Estimates from a network trained on simulations for known or invented materials:

formula; functional; remark; mean bond distance [angstrom]
amorphous Al24.2Zr12.5Sr3.6O49.6N10.2; ML-r2SCAN+rVV10; a learned potential made the glass; 2.035
amorphous Hf28.8Al14.2O13.7N43.4; ML-r2SCAN+rVV10; a learned potential made the glass; 2.080
amorphous Si37Bi3.7O19N40.3; ML-r2SCAN+rVV10; a learned potential made the glass; 1.800
amorphous Si17.8La16Mg3.3O62.9; ML-r2SCAN+rVV10; a learned potential made the glass; 2.170
amorphous aluminum-silicon-sulfur (52 at.% Al, 13 at.% Si and 35 at.% S); ML-r2SCAN+rVV10; a learned potential made the glass; 2.402
copper-zirconium glass (52 at.% Cu and 48 at.% Zr); ML-DFT (r2SCAN); a learned potential made the glass; 2.895
amorphous Ga34Mo29Na26Si11 oxide; ML-r2SCAN+rVV10; a learned potential made the glass; 2.015
amorphous SiB0.176 (mass density 2.225 g cm⁻³); ML-r2SCAN+rVV10; a learned potential made the glass; 2.274